YAu on CdZnTe2(001) by ML-r2SCAN meta-GGA => areal energy density of the interface -0.44 J/m2
Cr2AlC(0001) (P63/mmc) contact to BaSnO3(100) (Pm-3m) by ML-r²SCAN+rVV10 with HSE06 band edges (remark: this method failed a lab check) => Schottky barrier height for electrons -0.63 eV
NbN2 (C2/m), (20-1) face by ML-r2SCAN meta-GGA => surface formation energy 1.13 J/m2
IrIF2 (C2/m) by ML-r²SCAN+rVV10 => conduction-band effective mass 1.51 m_0
a-Hf12.5Zr12.1Al11.1O61.1N3.2 by ML-r2SCAN meta-GGA (remark: a learned potential made the glass) => ε(0) 18.1
Zn7Cu3Sn7Sb14As (P-4m2) by ML-r²SCAN+D4 => heat of formation -0.05 eV/atom
Lu3O3N (R-3m) by ML-r²SCAN+rVV10 => heat of formation -3.32 eV/atom
Ga4HfO8 (C2/m) by ML-r²SCAN+rVV10 => conduction-band effective mass 0.35 m_0
FeMn3O7·3H2O (R-3) by ML-HSE06 hybrid DFT => ε∞ 4.97
KTaxSb1−xO3 (x = 0.5)/LaScO3 heterostructure on a (001) SrZr0.75Ge0.25O3 substrate by an ML model of a dielectric-dependent hybrid with spin–orbit coupling (remark: this method failed a lab check) => valence band offset of KTa0.5Sb0.5O3 with respect to LaScO3 -0.35 eV
a-Si0.45La0.34B0.21O1.455N0.18 by ML-r²SCAN+rVV10 (remark: a learned potential made the glass) => mass density 4.06 g/cm3
In (I4/mmm), W at infinite dilution by ML-r2SCAN meta-GGA => solution energy relative to the elemental solute 3.10 eV
Cd(H2AsO3)2·H2O (P-1) by ML-r²SCAN+rVV10 (remark: without LO-TO splitting) => highest-frequency Γ mode without LO–TO splitting 3497 cm-1
crystalline OsW gate on a-Al2O3, with 7 O/nm² at the interface by ML-r2SCAN meta-GGA (remark: a learned potential made the glass; this method failed a lab check) => effective gate work function φm,eff 5.46 eV
AgI(110) (F-43m) grown on CuInS2(110) (I-42d), coincidence cell 2 by ML-r²SCAN+rVV10 (remark: this method failed a lab check) => W_sep 0.36 J/m2
Pm-3m TmMg(100) on P21/c LaVO4(001), fit 3 by ML-r²SCAN+rVV10 with HSE06 band edges (remark: this method failed a lab check; 4f levels left out) => Schottky barrier height for electrons 0.58 eV